Al3AgSr2 (Cm) was studied in ML-r2SCAN, from the Fermi surface, where its ⟨ħω_p⟩ equals 3.33 eV.

Al(001) on LiYF4(112) (scheelite structure) was studied in ML-r2SCAN+rVV10 with HSE06 band edges, where its n-type SBH equals 3.46 eV.

a-Ge0.21Se0.44S0.35 was studied in ML-r2SCAN+D3 (remark: a learned potential made the glass), where its formation energy equals -0.12 eV per atom.

The (010) surface of Lu5In4CuNi (Pbam) was studied in ML-r²SCAN, where its surface energy σ equals 1.27 J/m².